| compound | symmetry | functional | result |
|---|---|---|---|
| P-31m CaSb2O6(11-20) on Amm2 BaTiO3(100) | - | ML-r²SCAN+rVV10 with HSE06 band edges | conduction band offset of the film with respect to the substrate 0.29 eV |
| Ti-Zn-Ir compound TiZn2Ir | P4/mmm, No. 123 | ML-DFT-r2SCAN | current spin polarization -1 % |
| Na2SrIr4O12 | I-42d | ML-DFT-r2SCAN | maximum atomic magnetic moment μ_max 0.50 Bohr magnetons |
| Y2Ni3RhGe4 (yttrium nickel rhodium germanide) | P-4m2, No. 115 | ML-DFT-r2SCAN | mean ε2 over 800–2500 nm (interband only, no Drude term) 31.6 |
| Mg-Ta-Sn compound MgTaSn | P4/nmm, No. 129 | ML-DFT-r2SCAN | heat capacity per unit mass at constant volume and 298 K 0.217 kJ/(kg K) |
| SrV2F12 | C2/c | ML-r²SCAN+U+rVV10 shifted to the HSE06 gap | Abbe no. 27.4 |
| Ta2RuSb | Fm-3m | ML-DFT-PBEsol | volume 17.1 A^3/atom |
| Mn-Ni-In compound MnNi9In2 | P4/mmm, No. 123 | ML-DFT-r2SCAN | lowest bare plasma energy over all polarisations 4.27 eV |
| Sc-Mg-Rh-Ga compound ScMgRh2Ga2 | P-3m1, No. 164 | ML-DFT-r2SCAN | transverse wave speed cT 2.86 km s⁻¹ |
| CaMgNb2O7 (calcium magnesium niobium oxide) | P6_3mc, No. 186 | ML-r²SCAN+U | volume 12.7 A^3/atom |
| W-Ir-Pr-Ga compound W4Ir4Pr3Ga | P-43m, No. 215 | ML-DFT-PBEsol | volume 19.2 A^3/atom |
| CuNiSe2 (copper nickel selenide) | P6_3/mmc, No. 194 | ML-r²SCAN+U | 450 nm reflectance 41.1 % |